{"formula": "GeNb3Se6", "sg": "P63/mcm", "xc": "ML-r2SCAN+rVV10", "Drude plasma frequency [eV]": 2.09}